| Crystal | Functional | Work of separation without relaxation [J/m^2] |
|---|---|---|
| 1L-SnO in contact with Rh(111) | ML-r2SCAN+rVV10 | 2.33 |
| monolayer Sb2Te3 on Ru(11-20) | ML-r2SCAN+rVV10 | 4.24 |
| monolayer PtS2 on Co(10-10) | ML-r2SCAN+rVV10 | 2.06 |
| monolayer BiOCl on Ti(0001) | ML-r2SCAN+rVV10 | 5.40 |
| 1L-HfS2 in contact with TiC(100) | ML-r2SCAN+rVV10 | 0.53 |
| monolayer α-In2Se3 (octahedral In down) on AuAl2(111) | ML-r2SCAN+rVV10 | 1.39 |
| monolayer WSSe (Se side down) on Tl(10-10) | ML-r2SCAN+rVV10 | 0.37 |
| 1L-HfS2 in contact with Ni(100) | ML-r2SCAN+rVV10 | 1.76 |
| 1L-MoS2 in contact with TiS2 | ML-r2SCAN+rVV10 | 0.28 |
| 1L-MoTe2 in contact with Rh(100) | ML-r2SCAN+rVV10 | 1.78 |
| 1L-Bi2Te3 in contact with Zr(0001) | ML-r2SCAN+rVV10 | 3.52 |
| 1L-PtS2 in contact with Ti3C2Cl2 | ML-r2SCAN+rVV10 | 0.23 |
| 1L-SnS in contact with TaN(110) | ML-r2SCAN+rVV10 | 3.93 |
| monolayer MoSi2N4 on Ni(111) | ML-r2SCAN+rVV10 | 0.52 |
| 1L-GaSe in contact with Ag(110) | ML-r2SCAN+rVV10 | 0.53 |
| 1L-ZrS3 in contact with Co(0001) | ML-r2SCAN+rVV10 | 2.44 |
| 1L-α-In2Se3 (tetrahedral In down) in contact with Ta2Se | ML-r2SCAN+rVV10 | 0.31 |
| 1L-WSSe (S side down) in contact with Ni(111) | ML-r2SCAN+rVV10 | 1.26 |
| 1L-GeS in contact with VS2 | ML-r2SCAN+rVV10 | 0.35 |
| 1L-Bi2Se3 in contact with TaS2 | ML-r2SCAN+rVV10 | 0.27 |
| 1L-GaTe in contact with PtTe2 | ML-r2SCAN+rVV10 | 0.24 |
| 1L-WSSe (Se side down) in contact with Rh(100) | ML-r2SCAN+rVV10 | 1.38 |
| 1L-InSe in contact with TaSe2 | ML-r2SCAN+rVV10 | 0.24 |
| 1L-BiOBr in contact with Al(100) | ML-r2SCAN+rVV10 | 0.26 |